Surrogate-model predictions

## HfO2 (Pca21), O vacancy with Ag at a site normally held by Hf as its nearest neighbour
estimated HSE06 results
binding energy (positive if they attract) (between neutral defects): 6.99 eV

## wurtzite AlN, Be at an interstitial site adjacent to a single Co interstitial
ML-predicted HSE06 results
binding energy of the complex formed via Be_i(0) + Co_i(0) → Be_i–Co_i(0): 0.75 eV

## alpha-quartz SiO2 (P3221), Mg on Si's site next to P on O's site
ML-HSE06 results
binding energy (positive if they attract) (between neutral defects): 5.3 eV

## antiferrodistortive SrTiO3, Zn at a Sr site beside S at an O site
ML-HSE06 results
neutral binding energy: 0.72 eV